A fitted model's guesses for materials that may not exist (not first-principles results)

Task: estimate the ML-r²SCAN result for tetragonal La2Ni3RuGa4 (#115).
Answer: Young's modulus of elasticity 105 GPa

Q: What does ML-r²SCAN+rVV10 give for monoclinic Ba2ZrSn2Sb4 (#12)?
A: The Young's modulus of elasticity is 53 GPa.

Q: What does ML-r²SCAN give for rhombohedral Ho2NbTi2 (#166)?
A: The Young's modulus of elasticity is 67 GPa.

Q: What does ML-r²SCAN+rVV10 give for trigonal RbY9Te12 (#162)?
A: The Young's modulus of elasticity is 49.2 GPa.

Q: What does ML-r²SCAN+U give for orthorhombic Sc2Zr2O7 (#44)?
A: The Young's modulus of elasticity is 209 GPa.

Q: What does ML-r²SCAN give for triclinic MnRu5S4 (#1)?
A: The Young's modulus of elasticity is 176 GPa.

Task: estimate the ML-r²SCAN+rVV10 result for orthorhombic Au3Ag2 (#63).
Answer: Young's modulus of elasticity 75 GPa

Q: What does ML-r²SCAN give for orthorhombic NaCuMnIn2Te5 (#19)?
A: The Young's modulus of elasticity is 31.2 GPa.